Values estimated by a neural network for possibly hypothetical materials:

Crystal; Symmetry; Method; Remark; Result
C10H9O3As2Cl·H2O; P1; ML-r2SCAN+rVV10; -; mh* 6.6 m0
interface of PbSn0.75Zr0.25O3 with lanthanum scandate, pseudomorphic on LaInO3(001); -; an ML model of a dielectric-dependent hybrid + SOC; this method failed a lab check; conduction-band offset (LaScO3 minus PbZr0.25Sn0.75O3) 2.05 eV